Estimated by a model fitted to DFT

crystal, symmetry, case, theory, result
zinc-blende cadmium telluride, -, "interstitial P (Pᵢ) diffusion, q=-1", ML-estimated r2SCAN, migration barrier 0.71 eV
theta-aluminum oxide, -, N-As pair (Nᵢ–As_O), ML-HSE06, "binding energy E_b ((As_O–Nᵢ)²⁺ formed from As_O⁺ + Nᵢ⁺, positive if bound) 1.66 eV"
zinc-blende InP, F-43m, O on P's site next to Ti on In's site, ML-estimated HSE06, "binding energy E_b ((O_P–Ti_In)²⁺ formed from O_P⁺ + Ti_In⁺, positive if bound) -0.05 eV"
wurtzite beryllia, -, H-Lu pair (Hᵢ–Lu_Be), surrogate HSE06, "binding energy E_b (E_F at midgap, positive if bound) 0.41 eV"